Surrogate-model predictions

{"formula": "α-Al2O3", "case": "complex of a Ge atom occupying an Al site and interstitial Li", "xc": "surrogate HSE06", "remark": "shallow levels aren't counted", "depth of the +2/0 level below the CBM [eV]": 3.13}
{"formula": "zinc-blende GaAs", "case": "C_As-Re_Ga pair", "xc": "ML-HSE06", "remark": "shallow levels aren't counted", "ε(+1/0) above the valence band maximum [eV]": 0.56}
{"formula": "wurtzite ZnO", "case": "interstitial Pt atom in charge state +2", "xc": "estimated r2SCAN", "migration barrier [eV]": 1.35}
{"formula": "CaF2", "sg": "Fm-3m", "case": "nearest-neighbour configuration of the C_i defect and Mg substituting for Ca", "xc": "ML-predicted HSE06", "remark": "shallow levels aren't counted", "(+1/0) level measured from the valence band maximum [eV]": 4.85}